Machine-learning estimates (not first-principles results)

ML-r2SCAN meta-GGA run on U2Fe3Al [P63/mmc, no. 194] finished: spectral reflectance R(λ) at 650 nm = 62.6 %
ML-r2SCAN meta-GGA run on La3MgPt2MnGe2 [Amm2, no. 38] finished: interband imaginary permittivity ε″ at 1.5 eV = 23.1
ML-r2SCAN meta-GGA run on TiTa4C5 [I4/m, no. 87] finished: maximum plasma energy ħω_p = 7.30 eV
ML-r2SCAN meta-GGA run on Y2Pt3Ga [Pmm2] finished: spectral reflectance R(λ) at 633 nm = 51.8 %
ML-r2SCAN meta-GGA run on Sc5Ag4In [P4/mmm, no. 123] finished: colour parameter L* = 71.2
ML-r2SCAN meta-GGA run on CoNi3Pd4 [C2/m, no. 12] finished: cell volume per atom = 12.9 Å³ per atom
ML-r2SCAN+rVV10 and r2SCAN run on HfNF [Pmmn, no. 59] finished: band center of the strongest IR absorption = 431 1/cm
ML-r2SCAN+rVV10 run on PtAs2 (110) (Pa-3)/CaF2 (111) (Fm-3m) finished: minimum interfacial distance = 2.20 Å